monolayer MoS2 on NbN(100)
functional: ML-r²SCAN+rVV10 with HSE06 band edges
remark: this method failed a lab check
Schottky barrier height for electrons: 0.26 eV

ZnBeP4 [P4_1, #76], Ni_{Zn} center
functional: ML-HSE06
remark: further charges may be stable
trap level Et − Ev (0/−): 1.20 eV